Machine-learning estimates, not calculations

Crystal & Method & Remark & Work of separation [J/m²] \\
\hline
tungsten(110) (Im$\bar{3}$m) on CuBS$_2$(101) (I$\bar{4}$2d) & estimated r2SCAN+rVV10 & this method failed a lab check: work of separation & 2.9 \\